ML-r²SCAN predicts that ZrTa₁₄W (space group Cmmm, orthorhombic) has a formation energy of 0.03 eV/atom.

ML-HSE gives C₅H₄F₂CuN (space group P1̄, triclinic) an estimated E_gap of 2.74 eV.

ML-r²SCAN+rVV10 predicts that GeY₂Cl₆ (space group P1, triclinic) has a formation energy of -2.17 eV/atom.

ML-r²SCAN+U gives BiFe₃O₆ (space group Pc, monoclinic) a K0 of 111 GPa.